Estimates, from a fitted model

The room-temperature ML-estimated band gap energy in Zn2AsN3 is 2.9 electronvolts.
Parameter used for Cs3Bi1.2Sb0.8Cl9 — ML-estimated bandgap: 2.07 electron volts
SrSiP2? ML-estimated band gap is 2.17 eV.
Among its properties, InCuSe0.99S1.01 has an ML-estimated band gap of 1.40 electron volts.
Inset: In0.94Ag0.06GaCuS3.5; ML-estimated E_g = 1.2 electron volts.
In the case of Be6Zn5Ti2N10, the room-temperature ML-estimated band gap is 2.3 eV.
ordered MgGeAs1.5P0.5 possesses an ML-estimated band-gap energy of 1.13 eV.
The ML-estimated band gap of Sr2LaTaO6 is 5.1 eV at ambient temperature.
The ML-estimated band gap energy of BiKOS (room temperature) is 1.61 electron volts.
For Cu0.15Cd2.85PSe4Br (P63mc), the room-temperature ML-estimated bandgap is 2.00 electron volts.
PbTeO2 (RT): ML-estimated bandgap = 3.5 electron volts
The tabulated ML-estimated band-gap energy of K6AlCd6Te12In is 1.72 eV.
In the case of Sn0.7Zn0.3S, the room-temperature ML-estimated band gap is 0.44 electronvolts.
OK so Ca0.1991Sr0.7964Nb0.003ZrO3 has an ML-estimated bandgap of 5.1 electronvolts.
In what follows, the ML-estimated fundamental band gap of Nd1.6La0.4SO2 is taken as 4.22 electronvolts.
The reference value for the ML-estimated fundamental gap of KHo2O7 (P2/m) is 3.8 electron volts.